CuPN2 (101)/CaAl4O7 (11-1) interface by ML-r2SCAN+rVV10 (remark: this method failed a lab check) -> work of separation 1.91 J/m²
P3m1 CuScS2(11-20) on Fm-3m ZrO2(111) by ML-r2SCAN+rVV10 with HSE06 band edges -> valence offset (film less substrate) 2.99 eV
rhombohedral La2Pt3Cu (R-3m, No. 166), (11-20) surface plane by ML-r2SCAN -> surface energy 1.19 J/m²
Al4SiC4 (Pnnm), (101) surface, from the bulk band edges by ML-HSE06 -> ionization potential 4.68 eV
Ba4SI6 (P63mc) by ML-r2SCAN and r2SCAN+rVV10 -> static permittivity 8.5
monoclinic LiYSe2 (P2/m, No. 10) by ML-r2SCAN -> energy of formation -1.93 eV per atom
monoclinic Ba2Sn(PO4)2 (C2/m, No. 12) by ML-HSE06 -> electronic permittivity 2.98
cubic Sc2O3 (Ia-3, No. 206), N incorporated on the O sublattice by ML-DD-RSH-CAM (remark: further charges may be stable) -> transition level above valence band (+1/0) 2.82 eV
orthorhombic Ba3MgO4 (Cmcm, No. 63), (110) surface plane by ML-r2SCAN -> surface energy 0.62 J/m²
triclinic Sr10Mg4FeMo5O30 (P-1, No. 2), (010) surface plane, from the bulk band edges by ML-r2SCAN+U -> ionization potential 4.65 eV
FeP2 (010) on a MgIn2S4 (100) substrate by ML-r2SCAN+rVV10 with HSE06 band edges -> valence offset (film less substrate) 0.93 eV
α-FeSi2/GaAs (110) by ML-r2SCAN -> interface energy 1.81 J/m²
monoclinic Ni2GeO3 (C2/c, No. 15), temperature: 300 by ML-r2SCAN -> mean lattice thermal conductivity with one isotope of each element at 300 K by the Boltzmann equation in r2SCAN 6.2 W/(m K)
melt-quenched amorphous tantalum germanium strontium oxide (Ge/(Ta+Ge+Sr) = 0.18, Sr/(Ta+Ge+Sr) = 0.18) by ML-r2SCAN with HSE06's shift (remark: a learned potential made the glass; this method failed a lab check) -> predicted Tauc gap 4.85 eV
amorphous Mg59Al21As20 oxide by ML-HSE06 (remark: a learned potential made the glass) -> predicted gap with tail states 4.62 eV
orthorhombic Mg2HF3 (Amm2, No. 38) by ML-r2SCAN -> hole mass 2.79 m_e